Estimates, from a fitted model

For each compound: ML-estimated thermal conductivity k [W/(cm K)]; ML-estimated hardness [GPa]; ML-estimated Young modulus [GPa]; ML-estimated bulk modulus [GPa]
Er3NbZn2Se9, 0.0095 3.12 70 57
Sn₂RbCl₅, 0.0057 0.453 22.3 17.2
Cu3NbS3.7Se0.3, 0.0319 3.44 64 44.1
AsCl₅, 0.0133 0.64 11.5 7.6
YNi₀.₀₁Rh₂.₉₉C₀.₄₄₄, 0.192 5.6 205 192
HfS₁.₅₄Se₀.₄₆, 0.057 2.53 65 38.6
ScAgSe₂ (Fm3̄m), 0.0108 1.46 65 63
SrMgC₂S₆, 0.0146 1.79 40.4 36.4
FeTa₄S₈, 0.0334 6.8 135 85
TaScO₄, 0.051 8.4 228 195
Fe₂Te₂H₆SeO₁₃, 0.0178 3.04 62 46.7
YbTi2P2, 0.105 7.4 172 107
Mg2Ge0.35Sn0.65, 0.0392 3.73 83 46.1
Ba2TmTaO6, 0.0342 8.6 224 157
SnFeLa, 0.0215 4.49 82 65
InCa₃Sb₃, 0.0132 2.43 56 39.2
Zn₀.₅Mg₀.₅Se, 0.0498 1.50 57 57
Zn₄GeSe₆, 0.0241 2.80 65 47.5
HoTePt, 0.0261 3.67 108 100
VCuS2, 0.0165 3.38 112 96
RbY(WO4)2, 0.0281 4.37 99 107
ordered K₀.₅Li₁.₅Se (C2/m), 0.0328 1.11 45.0 28.6
TiBaN₂, 0.054 7.5 129 104
HfLiAsO₃, 0.0246 6.4 105 90